Estimated by a model fitted to DFT

## P-3m1 praseodymium(III) oxide (0001) with a P63mc zinc oxide (0001)B overlayer
surrogate r²SCAN+rVV10 results
work of separation (WoS): 1.87 J m⁻²